Q: What does ML-r2SCAN give for monoclinic Hf6Ga9Ge2Au9 (space group C2/m)?
A: The reflectance (650 nm) is 56.8 %.